Estimated by a model fitted to DFT

| compound | symmetry | case | theory | result |
|---|---|---|---|---|
| ordered Hf₀.₅Zr₀.₅O₂ | No. 7 | complex formed by a Si atom occupying a Hf lattice site and a Cd atom occupying a Zr lattice site, atomically ordered alloy | ML-HSE06 | binding energy (positive if they attract) (between neutral defects) 1.01 eV |
| 4H-silicon carbide | No. 186 | complex formed by Fe in an interstitial position and a Cl atom occupying a C lattice site | ML-HSE06 | binding energy (positive if they attract) (Cl_C(-1) + Fe_i(0) → Cl_C–Fe_i(-1)) 1.06 eV |
| alpha-alumina | No. 167 | complex formed by a Cu atom occupying an Al lattice site and a Ca atom occupying an Al lattice site | surrogate HSE06 | binding energy (positive if they attract) (Ca_Al(0) + Cu_Al(+1) → Ca_Al–Cu_Al(+1)) 0.86 eV |
| cubic scandium oxide | - | complex formed by a Ti atom occupying a Sc lattice site and a F atom occupying an O lattice site | ML-estimated HSE06 | binding energy (positive if they attract) (F_O(+1) + Ti_Sc(0) → F_O–Ti_Sc(+1)) 0.14 eV |